# Neural-network predictions for real and hypothetical materials

When α-FeSi2 in contact with GaSb(110) is calculated with ML-r2SCAN, the γ_int is 1.64 J m⁻².

When Pd(111) on BeO(11−20) (wurtzite structure) is calculated with ML-r2SCAN+rVV10 with HSE06 band edges, the electron injection barrier is 5.73 eV.

When Li3Be3As2Sb (P4/nmm) is calculated with ML-r2SCAN, the shear modulus G is 40.8 GPa.

When an isolated Bi impurity in Zn (I-43m) is calculated with ML-r2SCAN, the enthalpy of solution from the pure element is 1.31 eV.